Machine-learning estimates for possibly hypothetical materials (not simulated directly):

[ML-DFT (r2SCAN)] BiFrO8Se2 in R-3, rhombohedral: hole effective mass = 7.0 m0
[ML-r2SCAN+rVV10 with HSE06 band edges] P4132 Ta3Al2C(100) on R-3m AgScO2(01-12) (remark: this method failed a lab check): n-type Schottky barrier height = 0.97 eV
[ML-r2SCAN+U+rVV10] AgFeO6S2 in R-3, rhombohedral: estimated bandgap = 1.78 eV
[ML-r2SCAN+rVV10] amorphous Sb44Ga11Si9P36 (remark: a learned potential made the glass): Young modulus = 45.7 GPa
[ML-r2SCAN+rVV10] STeTi in P2_1/m, monoclinic, neutral sulfur vacancy, S-rich limit: ΔE_f = 2.86 eV
[ML-r2SCAN, quasi-harmonic to first order] Be11Co10Rh5 in P4/mmm, tetragonal: mean linear thermal expansion coefficient at 300 K from r2SCAN = 9.4 ppm/°C
[ML-r2SCAN with HSE06 band edges] BiO3Y in R3c, rhombohedral, aluminum atom occupying an oxygen lattice site, growth conditions most conducive to defect formation (remark: further charges may be stable): formation energy with the Fermi level at midgap = 5.37 eV
[ML-DFT (r2SCAN)] GeS3Se6Si2Sn3 (12-1) surface in P2_1/m, monoclinic: ionization energy = 5.55 eV
[ML-r2SCAN+U] As2MgO4 in P4_2/m, tetragonal: formation energy from the elements = -1.86 eV/atom
[ML-DFT (r2SCAN)] Y3Ti/amorphous SiO2 (remark: a learned potential made the glass): unrelaxed interfacial separation energy per unit area = 3.59 J/m2
[ML-hybrid DFT (HSE06)] AlLu5O10Sn in P1, triclinic: electronic dielectric constant = 4.01
[ML-DFT (r2SCAN)] Cu2CdGeSe3S in Cm, at 300 K: monoisotopic lattice thermal conductivity = 3.9 W/(m K)